Surrogate-model predictions

α-Al2O3 (space group R-3c), carbon substituting for aluminum next to a N_i interstitial by estimated HSE06 -> energy released by the reaction C_Al(+1) + N_i(+2) → C_Al–N_i(+3) 1.47 eV
zinc-blende GaAs (space group F-43m), nearest-neighbor pair of a Ga_i interstitial and I at an As site by surrogate HSE06 -> neutral-state association energy 0.45 eV
hexagonal GaN, Ti substituting for Ga next to Nb on the Ga sublattice by estimated HSE06 -> stabilization energy of the pair in Nb_Ga(0) + Ti_Ga(0) → Nb_Ga–Ti_Ga(0) 0.4 eV
monoclinic HfO2, Ta_Hf substitutional defect adjacent to one Si atom in place of a host O atom by surrogate HSE06 -> complex binding energy for total charge -3 0.38 eV
β-Ga2O3, Mn_Ga substitution paired with Zn at a Ga site by ML-HSE06 -> pair binding energy at total charge +1 0.63 eV
hexagonal La2O3 (space group P-3m1), V_La-C_i complex by ML-estimated HSE06 -> binding energy of the neutral pair 7.32 eV
β-Si3N4, I at a N site next to a C interstitial by ML-estimated HSE06 -> charge-conserving binding energy for I_N(0) + C_i(-2) → I_N–C_i(-2) 1.36 eV
cubic ZnSe, nearest-neighbour pair of one H atom in an interstitial position and Mg on the Zn sublattice by surrogate HSE06 -> fixed-charge binding energy for Mg_Zn(0) + H_i(-1) → Mg_Zn–H_i(-1) 0.2 eV